# Surrogate-model predictions for possibly hypothetical materials

ML-r2SCAN meta-GGA run on CaRu4Sn6 (I-42m) finished: shear modulus G = 56 GPa
ML-r2SCAN+rVV10 run on LuZr2Hf3CuO2 (Amm2, No. 38) finished: shear modulus G = 85 GPa
ML-r2SCAN meta-GGA run on TiAuIn (P6_3/mmc, No. 194) finished: shear modulus G = 41.6 GPa
ML-r2SCAN meta-GGA run on CrTc2Ni6Bi2Sb (Cmmm) finished: shear modulus G = 42.8 GPa
ML-r2SCAN meta-GGA run on CuZnO2 (I4_1/amd, No. 141) finished: shear modulus G = 61 GPa
ML-r2SCAN+rVV10 run on SrTl2BTe2S (R-3m, No. 166) finished: shear modulus G = 10.9 GPa
ML-r2SCAN meta-GGA run on ordered Cs0.5K0.5AuC (P2/m, No. 10) finished: shear modulus G = 15.7 GPa
ML-r2SCAN meta-GGA run on Ga2S3 (P6_3cm, No. 185) finished: shear modulus G = 21.1 GPa
ML-r2SCAN+rVV10 run on IO(OH) (Pmn2_1, No. 31) finished: shear modulus G = 17.8 GPa
ML-r2SCAN+rVV10 run on Zr10In2Te6P3S4 (I-43m, No. 217) finished: shear modulus G = 42.6 GPa
ML-r2SCAN meta-GGA run on Mn2Fe6AuN9 (R-3m, No. 166) finished: shear modulus G = 61 GPa
ML-r2SCAN meta-GGA run on Fe3Co2Ni2Pt2Rh4 (P4/mmm, No. 123) finished: shear modulus G = 99 GPa